Read every value below as a machine-learned estimate of what the stated method would give, not as a calculation or measurement. Some random noise has been added.

Estimated relaxed adhesion energy (work per area to split the interface, minimized over which surface keeps the impurity) for paratellurite-type TeO2(101) covered first with H at 1.33 monolayer coverage and then with In(101) (remark: this method failed a lab check: a work of adhesion's change between two substrates) (ML-predicted r²SCAN+rVV10): about 0.5 J/m².
Checked the ML-predicted hybrid DFT (HSE06) incremental interstitial binding energy for the Fe_i defect held at the vacancy-dopant cluster C4V in Si-I (remark: all defects neutral) and got 1.2 eV.
Within the ML-predicted DFT (r2SCAN) approximation, the work of adhesion (energy per area to part the interface into relaxed surfaces, leaving the impurity where the energy is lower) for the Ag(111)/Hf-terminated aluminium diboride-type HfB2(0001) junction incorporating 6.7e14 atoms/cm² of C (remark: not checked against measurements) takes the value about 2.3 J/m².
For Bi on Si's site next to interstitial Ag in diamond cubic Si (Fd-3m), we find the ML-predicted hybrid DFT (HSE06) association energy for neutral pair from neutral constituents (energy released on pairing) to be -0.3 eV.
For the dopant segregation energy (positive if the dopant prefers the semiconductor interior to every interface site) of a single vanadium interstitial in the interfacial region of HfZn2 (relaxed from COD 7221109)/Si(110) (remark: an idealized interface), ML-predicted DFT (r2SCAN) yields -3.2 eV.
ML-predicted hybrid DFT (HSE06) puts the binding energy (positive if they attract) (between neutral defects) for Br on O's site next to interstitial Nb in theta-Al2O3 (C2/m) at about -0.88 eV.
We consider substitutional Sn on the Si site at the Si(111) face beneath a layer of MgGa2 (relaxed from COD 1523559) (remark: an idealized interface), for which the ML-predicted DFT (r2SCAN) segregation energy (energy change on moving the dopant from inside the semiconductor to its most stable interface site) is -0.4 eV.
ML-predicted DFT (r2SCAN) | RuAl(110) on aluminium diboride-type YB2(10-11) with F at 0.38 monolayer coverage where the two meet (remark: not checked against measurements) | separation energy per unit area (after relaxation, impurity kept on the side that minimizes the energy) | 1.1 J/m²
Question: For the TiN(001)/Ta-terminated 211 MAX-type Ta2AlC(0001) stack with C at a coverage of 0.14 ML between the layers (remark: this method has passed no lab check, and failed one on pairs that react), what is the film-substrate work of separation (including relaxation, with the impurity remaining on the surface where it is more stable) in ML-predicted r²SCAN+rVV10? Answer: 2.51 J/m².
ML-predicted r²SCAN+rVV10 | Ag(001) bonded to W-terminated tungsten carbide-type WC(0001) with B at 3/4 monolayer coverage in between (remark: this method has passed no lab check, and failed one on pairs that react) | relaxed separation work | 2.4 J/m²
Turning to the CuAu(101)-on-Ti-terminated aluminium diboride-type TiB2(0001) interface carrying a sheet density of 4.2e14 Mg atoms per cm² (remark: not checked against measurements), the ML-predicted DFT (r2SCAN) separation energy per unit area (after relaxation, impurity kept on the side that minimizes the energy) amounts to about 3.1 J/m².
Using ML-predicted DFT (r2SCAN), we find that the segregation energy (dopant energy at the best interface site minus that inside the semiconductor) for an interface between Eu and Si(100) containing one Mg atom in place of a host Si atom (remark: an idealized interface) is -3.98 eV.
The entry for the Pb(111)/X1 oxyorthosilicate-type La2SiO5(100) junction incorporating 7.6 F atoms per square nanometre (remark: not checked against measurements) records the ML-predicted DFT (r2SCAN) work of separation after relaxation as 0.8 J/m².
Here the segregation energy for the W_i defect at the buried interface of VGe2 (CrSi2 type)-covered Si(100) (remark: an idealized interface) is given by ML-predicted DFT (r2SCAN) as -2.7 eV.
Property: interfacial work of separation (both surfaces relaxed, impurity retained by the one that binds it more strongly); system: Zr-terminated 211 MAX-type Zr2SnC(0001) coated with CuZn(110), with 8.2 atoms of P per square nanometre at the boundary (remark: this method has passed no lab check, and failed one on pairs that react); ML-predicted r²SCAN+rVV10 value: 2.2 J/m².
What does ML-predicted DFT (r2SCAN) give for the segregation energy (energy change on moving the dopant from inside the semiconductor to its most stable interface site) of Al occupying one Ge site at the interface of Ge(100) with an overlayer of Tl (hcp) (remark: an idealized interface)? -0.5 eV.
